* amorphous SiMgBaON (27.2 at.% Si, 9.2 at.% Mg, 1.9 at.% Ba, 54.3 at.% O and 7.4 at.% N): ML-r²SCAN (remark: a learned potential made the glass) static dielectric constant 6.5
* Bi₁₄N₇O₄₉Ru₈Sc₂ (P321): ML-HSE06 estimated VBM–CBM gap 0.6 eV
* Al₇In₂P₉Zn₂ (Imm2), phosphorus antisite on the zinc site: ML-r2SCAN+rVV10 with HSE06 band edges (remark: further charges may be stable) donor level (+/0) above E_v 0.9 eV
* TaS₃(102̄) (P2₁/m) on top of KH(110) (Fm3̄m): ML-r2SCAN+rVV10 (remark: this method failed a lab check) W_sep 0.3 J m-2
* AsPdSr (I4₁md): ML-r²SCAN estimated VBM–CBM gap 0.0 eV
* SSeSn₂(010) surface (P2₁/c): ML-r2SCAN+rVV10 E_vac − E_VBM 4.8 eV
* SrAu2Ge2 (I4/mmm), neutral Sr vacancy, Sr-rich: ML-r²SCAN formation energy E_f 3.6 eV
* NiSb on top of AlGaAs₂(110): ML-r²SCAN specific interfacial energy 0.9 J m-2
* amorphous silicon yttrium tantalum oxide (Si₀.₆Y₀.₂₉Ta₀.₁₁O₁.₉₁): ML-r2SCAN+rVV10 (remark: a learned potential made the glass) tensile modulus 80 GPa
* In₀.₁₈₇₅Al₀.₆₈₇₅Ga₀.₁₂₅As₀.₇₅Sb₀.₂₅/InP heterostructure, strained to InP (001): ML-HSE06 with spin–orbit coupling (remark: this method failed a lab check) barrier height for electrons going from In₀.₁₈₇₅Al₀.₆₈₇₅Ga₀.₁₂₅As₀.₇₅Sb₀.₂₅ to InP -0.6 eV
* Sr3VIn2Ni2 (R-3m): ML-r²SCAN electrical resistivity at 300 K 81 micro-ohm cm
* 1L-GaS/IrTe₂ interface: ML-r2SCAN+rVV10 with HSE06 band edges (remark: this method failed a lab check) barrier height Φ_Bn 1.3 eV
* Ca3U2PuN6 (C2/m), (131) surface: ML-r²SCAN γ_surf 1.0 J m-2
* EuF₇Zr(001) surface (P2₁): ML-r2SCAN+rVV10 E_vac − E_VBM 9.3 eV
* amorphous Sb-Se-Te (24 at.% Se and 20 at.% Te, balance Sb): ML-r²SCAN (remark: a learned potential made the glass) static dielectric constant 42
* CGeK₂SiSn (P1̄), temperature: 300: ML-r²SCAN isotropic average of the lattice thermal conductivity tensor at 300 K without isotopic disorder (phonon Boltzmann equation, r2SCAN meta-GGA) 1.3 W m⁻¹ K⁻¹
* Mg₃PSe₃ (I4₁32): ML-r2SCAN+rVV10 enthalpy of formation -1.1 eV per atom
* amorphous Te-In-Ta (27 at.% In and 21 at.% Ta, balance Te): ML-r2SCAN with HSE06's shift (remark: a learned potential made the glass; this method failed a lab check) estimated E_Tauc 1.1 eV
* β-In₀.₂₅Al₀.₇₅GaO₃/β-Ga₁.₂₅Al₀.₇₅O₃ heterostructure, strained to β-Al₀.₇₅Ga₁.₂₅O₃ (001): an ML model of a dielectric-dependent hybrid with spin–orbit coupling (remark: this method failed a lab check) barrier height for electrons going from β-Al₀.₇₅In₀.₂₅GaO₃ to β-Al₀.₇₅Ga₁.₂₅O₃ 0.3 eV
* Br₁₆Ca₆Cr₃F₈ (C2/m): ML-r2SCAN+U enthalpy of formation -2.3 eV per atom
* solid solution of zirconium in gold at a temperature of 850 K: ML-r²SCAN free energy of solute segregation to grain boundaries -0.2 eV
* CaCu₂Ga₄Se₁₀Sr₂ (I4₁md): ML-r²SCAN electron effective mass 0.3 m0
* Fe₆O₁₄TaVW₂ (P4/nmm): ML-HSE06 estimated VBM–CBM gap 1.4 eV
* Fe3Zn on amorphous SiO2: ML-r²SCAN (remark: a learned potential made the glass; this method failed a lab check) eWF 4.0 eV
* Ba2Ni2Zn (R-3m), (01-15) surface: ML-r2SCAN+rVV10 γ_surf 0.6 J m-2
* Co(0001) on BaF2(111) (fluorite structure): ML-r2SCAN+rVV10 (remark: this method failed a lab check) W_sep 0.5 J m-2
* amorphous Al-Bi-O (cation ratio Al:Bi = 74:26): ML-r2SCAN+rVV10 (remark: a learned potential made the glass) volumetric mass density 5.1 g/cm3
* Ni2ZnO3 (C2/c): ML-r²SCAN static dielectric constant κ 15
* AgBa₂Mn₄Pt₃ (P4̄m2): ML-r²SCAN plasma frequency 2.4 eV
* Zr2O(PO4)2 (P2/m): ML-r²SCAN valence-band hole effective mass 5 m0
* Al₆Bi₃Fe₆La₁₅Th₂ (Cmcm): ML-r2SCAN, quasi-harmonic to first order mean linear thermal expansion coefficient at 300 K from r2SCAN 12 10⁻⁶/K
* Sb(0001)/ZnO(112̄0) interface: ML-r2SCAN+rVV10 with HSE06 band edges barrier height Φ_Bn 0.5 eV